ML estimates for possibly hypothetical materials.

| crystal | space group | theory | result |
|---|---|---|---|
| La2TeZn2 | C2/m | ML-r²SCAN | least unscreened plasma energy over polarisations 1.68 eV |
| ordered ZnSe0.75S0.25 | R-3m | ML-r2SCAN and r2SCAN+rVV10 | highest polar longitudinal frequency 302 cm-1 |